compound & symmetry & case & theory & remark & energy of defect formation with the Fermi level at the gap centre [eV] \\
\hline
KMgP3O9 & P-6c2 & H on O's site, in the growth that favours it most & ML-r²SCAN with HSE06 band edges & further charges may be stable & 1.78 \\